Rb3Au3B2 [R-3m, #166] was studied in ML-r²SCAN+rVV10, where its vibrational Helmholtz free energy at 1000 K equals -499 meV/atom. Within ML-DFT (r2SCAN), NaLaSn2Te4 [I-42m] is found to have a net magnetic moment μ of 0.00 μB/atom.